## Ag1 Li2 O4 V1 in Pmn21, #31
ML-HSEsol results
E_f: -2.05 eV atom⁻¹

## Rb2Mg2(SiO3)3 in I213
ML-r2SCAN results
E_f: -2.88 eV atom⁻¹

## Ga1 Rh3 in Cmmm, #65
ML-r2SCAN results
E_f: -0.30 eV atom⁻¹

## F6 Mo1 Rb1 Tl2 in Fm-3m, #225
ML-r2SCAN+U results
E_f: -2.48 eV atom⁻¹

## C1 Cu1 Ni3 in Pm-3m, #221
ML-r2SCAN results
E_f: 0.13 eV atom⁻¹

## In1 O1 S2 Sb1 in Pnma, #62
ML-r2SCAN+U results
E_f: -0.88 eV atom⁻¹

## Co3MnC4 in Immm
ML-r2SCAN results
E_f: 0.21 eV atom⁻¹

## Be4 Mg1 N4 Zn1 in P2/m, #10
ML-r2SCAN results
E_f: -0.96 eV atom⁻¹

## Nd1 Sb3 Se6 in R3m, #160
ML-r2SCAN+rVV10 results
E_f: -0.73 eV atom⁻¹

## CsBC8 in P63/mmc
ML-r2SCAN results
E_f: -0.11 eV atom⁻¹

## MgIn5Se8 in F-43m
ML-r2SCAN+rVV10 results
E_f: -0.76 eV atom⁻¹

## Sr3Mn in P4/mmm
ML-r2SCAN results
E_f: 0.12 eV atom⁻¹

## Al1 Sc3 Zn2 in Cmmm, #65
ML-PBEsol results
E_f: -0.41 eV atom⁻¹

## B2 Si1 W5 in I-43d, #220
ML-r2SCAN results
E_f: -0.13 eV atom⁻¹

## Ga7 Rh16 Sc6 in Fm-3m, #225
ML-r2SCAN results
E_f: -0.82 eV atom⁻¹

## Au3 Ca1 in Pmmn, #59
ML-r2SCAN results
E_f: -0.59 eV atom⁻¹